Neural-network predictions for known or invented materials (not calculations)

With ML-DFT (r2SCAN), we obtain for rhombohedral Ta₂Nb₃Mo₂ (space group R3̄m) a DOS(E_F) (with SOC) of 0.99 per eV per atom.

With ML-DFT (r2SCAN), we obtain for orthorhombic Ta₂NiGe₂ (space group Immm) a DOS(E_F) (with SOC) of 0.232 per eV per atom.

With ML-DFT (r2SCAN), we obtain for monoclinic La₈ZrVCo₆Sn₂ (space group P2₁/m) a DOS(E_F) (with SOC) of 0.605 per eV per atom.

Calculations on tetragonal Ca₂Ni₃CuIr₄ (space group P4̄m2) with ML-DFT (r2SCAN) yield a DOS(E_F) (with SOC) of 0.66 per eV per atom.

With ML-DFT (r2SCAN), we obtain for Sr2PdPt3As4 (space group P-4m2) a DOS(E_F) (with SOC) of 0.484 per eV per atom.

Calculations on orthorhombic Ti₃FeS₇ (space group Cmcm) with ML-DFT (r2SCAN) yield a DOS(E_F) (with SOC) of 0.227 per eV per atom.

With ML-DFT (r2SCAN), we obtain for rhombohedral Ni₁₂W (space group R3̄m) a DOS(E_F) (with SOC) of 1.15 per eV per atom.

With ML-DFT (r2SCAN), we obtain for orthorhombic Zr₃ScZn₃Cu₂Pd₁₀ (space group Fmmm) a DOS(E_F) (with SOC) of 0.393 per eV per atom.

Calculations on orthorhombic Mg₆Ga₅Ni (space group Cmmm) with ML-DFT (r2SCAN) yield a DOS(E_F) (with SOC) of 0.343 per eV per atom.

With ML-DFT (r2SCAN), we obtain for cubic Sr₃Co₄Au₄ (space group I4̄3m) a DOS(E_F) (with SOC) of 0.382 per eV per atom.

Calculations on Mn6In14Co2W (space group P42/mnm) with ML-DFT (r2SCAN) yield a DOS(E_F) (with SOC) of 0.446 per eV per atom.

With ML-DFT (r2SCAN), we obtain for orthorhombic La₂PtB₂ (space group Immm) a DOS(E_F) (with SOC) of 0.598 per eV per atom.